HfSc2B6 in P6/mmm, no. 191 was studied in ML-r²SCAN, where its bulk modulus B_0 equals 217 GPa.